Estimated by a model fitted to DFT

At the ML-predicted r2SCAN+rVV10 level, P6/mmm NdGa2(0001) on P-6m2 TaN(10-11) shows an interface separation energy of 3.22 J/m^2.